Estimated by a model fitted to DFT

| formula | space group | case | method | result |
|---|---|---|---|---|
| h-BN | P63/mmc | Fe_B-Nb_B complex | ML-estimated HSE06 | association energy for Fe_B(-1) + Nb_B(-1) → Fe_B–Nb_B(-2) 0.68 eV |
| α-Al2O3 | - | Fe_Al-La_Al complex | ML-estimated HSE06 | binding energy of the complex formed via Fe_Al(+1) + La_Al(+1) → Fe_Al–La_Al(+2) 0.39 eV |